ML estimates for known or invented materials:

## monoclinic Pr3Si2S8I (#15)
ML-r2SCAN results
shear modulus μ: 23.0 GPa

## hexagonal intermetallic Hf3Ni2Zn3 (#189)
ML-r2SCAN results
shear modulus μ: 49 GPa

## monoclinic molybdenum niobium silicide MoNb2Si2 (#12)
ML-r2SCAN results
shear modulus μ: 113 GPa

## CaPd2Ge (Pnma)
ML-r2SCAN results
shear modulus μ: 33.9 GPa

## triclinic cesium lithium uranium fluoride CsLiUF8 (#2)
ML-r2SCAN results
shear modulus μ: 8.0 GPa

## tetragonal gallium zirconium molybdenum nitride GaZr2MoN5 (#119)
ML-r2SCAN results
shear modulus μ: 120 GPa

## tetragonal lanthanum iron palladium boride LaFe2Pd2B (#123)
ML-r2SCAN results
shear modulus μ: 57 GPa

## CuGeF6 (P-1)
ML-r2SCAN results
shear modulus μ: 29.1 GPa